# Surrogate-model predictions for possibly hypothetical materials

amorphous Sn38S45Se17 by ML-r²SCAN+rVV10 (remark: a learned potential made the glass) -> Young's modulus 26 GPa
amorphous As25Ge34Te26S15 by ML-r²SCAN+rVV10 (remark: a learned potential made the glass) -> Young's modulus 29 GPa
non-crystalline SiBAlTiOx (Si:B:Al:Ti = 47:30:12:11) by ML-r²SCAN+rVV10 (remark: a learned potential made the glass) -> Young's modulus 54 GPa
non-crystalline titanium silicon oxide (Ti0.85Si0.15O2) by ML-r²SCAN+rVV10 (remark: a learned potential made the glass) -> Young's modulus 110 GPa
amorphous Fe39B54Ge7 by ML-r2SCAN meta-GGA (remark: a learned potential made the glass; the modulus is about 15% above a fully relaxed glass's) -> Young's modulus 207 GPa
non-crystalline Al-B-O-N (cation ratio Al:B = 77:23, N/(N+O) = 0.16) by ML-r²SCAN+rVV10 (remark: a learned potential made the glass) -> Young's modulus 150 GPa
non-crystalline TeNbGeOx (Te:Nb:Ge = 57:25:18) by ML-r²SCAN+rVV10 (remark: a learned potential made the glass) -> Young's modulus 56 GPa
a-Fe–Al–B (46 at.% Fe, 41 at.% Al and 13 at.% B) by ML-r2SCAN meta-GGA (remark: a learned potential made the glass; the modulus is about 15% above a fully relaxed glass's) -> Young's modulus 146 GPa
non-crystalline BAlPOx (B:Al:P = 76:17:7) by ML-r²SCAN+rVV10 (remark: a learned potential made the glass) -> Young's modulus 39 GPa
amorphous S18Se82 by ML-r²SCAN+rVV10 (remark: a learned potential made the glass) -> Young's modulus 11 GPa
non-crystalline In-Al-O-N (cation ratio In:Al = 89:11, N/(N+O) = 0.76) by ML-r²SCAN+rVV10 (remark: a learned potential made the glass) -> Young's modulus 105 GPa
a-W–Ni (59 at.% W and 41 at.% Ni) by ML-r2SCAN meta-GGA (remark: a learned potential made the glass; the modulus is about 15% above a fully relaxed glass's) -> Young's modulus 199 GPa
amorphous Ge5S44Te48Se3 by ML-r²SCAN+rVV10 (remark: a learned potential made the glass) -> Young's modulus 17 GPa
non-crystalline HfZnOx (Hf:Zn = 94:6) by ML-r²SCAN+rVV10 (remark: a learned potential made the glass) -> Young's modulus 150 GPa
non-crystalline Ta–N (65 at.% Ta and 35 at.% N) by ML-r2SCAN meta-GGA (remark: a learned potential made the glass; the modulus is about 15% above a fully relaxed glass's) -> Young's modulus 233 GPa
amorphous Al48Si40Ta12 oxynitride with 22% N by ML-r²SCAN+rVV10 (remark: a learned potential made the glass) -> Young's modulus 135 GPa
amorphous C72H28 at 2.521 g/cm³ by ML-r²SCAN+rVV10 (remark: a learned potential made the glass) -> Young's modulus 400 GPa
a-Fe–W–B–P (41 at.% Fe, 20 at.% W, 13 at.% B and 26 at.% P) by ML-r2SCAN meta-GGA (remark: a learned potential made the glass; the modulus is about 15% above a fully relaxed glass's) -> Young's modulus 169 GPa
amorphous Al71As29 oxide by ML-r²SCAN+rVV10 (remark: a learned potential made the glass) -> Young's modulus 126 GPa
non-crystalline Bi–In–Ge–As (35 at.% Bi, 20 at.% In, 19 at.% Ge and 26 at.% As) by ML-r²SCAN+rVV10 (remark: a learned potential made the glass) -> Young's modulus 38 GPa
non-crystalline AlSnInSiOx (Al:Sn:In:Si = 30:27:22:21) by ML-r²SCAN+rVV10 (remark: a learned potential made the glass) -> Young's modulus 113 GPa
amorphous Sn20Sb20Se15S45 by ML-r²SCAN+rVV10 (remark: a learned potential made the glass) -> Young's modulus 22 GPa
non-crystalline HfPOx (Hf:P = 60:40) by ML-r²SCAN+rVV10 (remark: a learned potential made the glass) -> Young's modulus 89 GPa
non-crystalline TaSiTiOx (Ta:Si:Ti = 66:27:7) by ML-r²SCAN+rVV10 (remark: a learned potential made the glass) -> Young's modulus 83 GPa
a-Ca–Ta–Ti (54 at.% Ca, 28 at.% Ta and 18 at.% Ti) by ML-r2SCAN meta-GGA (remark: a learned potential made the glass; the modulus is about 15% above a fully relaxed glass's) -> Young's modulus 28 GPa
non-crystalline NbLaAlOx (Nb:La:Al = 37:36:27) by ML-r²SCAN+rVV10 (remark: a learned potential made the glass) -> Young's modulus 88 GPa
amorphous Si83Ti9Mn8 oxide by ML-r²SCAN+rVV10 (remark: a learned potential made the glass) -> Young's modulus 64 GPa
a-Co–Ni–Nb–Y (75 at.% Co, 10 at.% Ni, 8 at.% Nb and 7 at.% Y) by ML-r2SCAN meta-GGA (remark: a learned potential made the glass; the modulus is about 15% above a fully relaxed glass's) -> Young's modulus 132 GPa
non-crystalline SnSiWOx (Sn:Si:W = 43:41:16) by ML-r²SCAN+rVV10 (remark: a learned potential made the glass) -> Young's modulus 69 GPa
non-crystalline ZnSiWOx (Zn:Si:W = 75:13:12) by ML-r²SCAN+rVV10 (remark: a learned potential made the glass) -> Young's modulus 78 GPa
non-crystalline Na–P–H (47 at.% Na, 42 at.% P and 11 at.% H, density 2.869 g/cm³) by ML-r²SCAN+rVV10 (remark: a learned potential made the glass) -> Young's modulus 86 GPa
non-crystalline InSiSnOx (In:Si:Sn = 39:33:28) by ML-r²SCAN+rVV10 (remark: a learned potential made the glass) -> Young's modulus 96 GPa